Machine-learning estimates, not calculations

1. HfZrO4 (Pc), N(i)^+1, ordered ferroelectric: surrogate r2SCAN energy barrier for diffusion (excluding formation) 1.25 eV
2. GaN (P63mc), interstitially diffusing Ti, q = +4, wurtzite: ML-estimated r2SCAN hopping barrier for long-range diffusion 1.68 eV
3. wurtzite AlN, C on N's site next to Zn on Al's site: surrogate HSE06 (remark: shallow levels aren't counted) transition level above valence band (+3/+2) 0.95 eV
4. alpha-quartz SiO2 (P3221), Zn occupying one Si site adjacent to substitutional S on the O site: estimated HSE06 (remark: shallow levels aren't counted) ε(0/-1) − E_V 3.44 eV
5. zinc-blende InP, F on P's site next to W on In's site: surrogate HSE06 reaction energy gain for F_P(+2) + W_In(+1) → F_P–W_In(+3) 0.23 eV
6. BN (F-43m), S on N's site next to interstitial Co: ML-estimated HSE06 association energy for S_N(+1) + Co_i(0) → S_N–Co_i(+1) 0.17 eV
7. GeO2 (P42/mnm), diffusing S interstitials in the 0 charge state, rutile: ML-predicted HSE06 hopping barrier for long-range diffusion 0.84 eV
8. ZnSe, Sr_Zn-V_Zn pair in the -2 charge state, zinc-blende: surrogate HSE06 hopping barrier for long-range diffusion 1.81 eV
9. monoclinic ZrO2 (P21/c), nearest-neighbour configuration of one O atom in an interstitial position and the Cd-on-Zr substitution: estimated HSE06 (remark: shallow levels aren't counted) (+2/+1) level measured from the valence band maximum 0.79 eV
10. hexagonal La2O3 (P-3m1), La vacancy and an interstitial K atom side by side: ML-predicted HSE06 binding energy for all-neutral constituents 5.65 eV
11. zinc-blende GaP (F-43m), single Ga vacancy and interstitial C on neighbouring sites: surrogate HSE06 (remark: shallow levels aren't counted) transition level below conduction band (-1/-2) 0.51 eV
12. bixbyite In2O3 (Ia-3), nearest-neighbour pair of substitutional Sr on the In site and one S atom in place of a host O atom: ML-estimated HSE06 binding energy evaluated at the conduction band's bottom 0.02 eV
13. monoclinic HfO2 (P21/c), nearest-neighbour pair of As at a site normally held by O and the Al-on-Hf substitution: estimated HSE06 (remark: shallow levels aren't counted) ε(0/-2) − E_V 2.91 eV
14. wurtzite zinc oxide, complex formed by vanadium at an interstitial site and substitutional tin on the zinc site: ML-estimated hybrid DFT (HSE06) binding energy Eb (positive if bound) for Sn(Zn)⁺ + vanadiumᵢ⁺ ⇌ (Sn(Zn)-vanadiumᵢ)²⁺ -0.16 eV
15. β-Ga2O3, single F interstitial next to one Be atom in place of a host Ga atom: ML-predicted HSE06 binding energy (positive if they attract) (Be_Ga(0) + F_i(0) → Be_Ga–F_i(0)) 0.99 eV
16. MgO (Fm-3m), Se substituting for O immediately neighbouring a single N interstitial: surrogate HSE06 binding energy (positive if they attract) (Se_O(0) + N_i(0) → Se_O–N_i(0)) 0.02 eV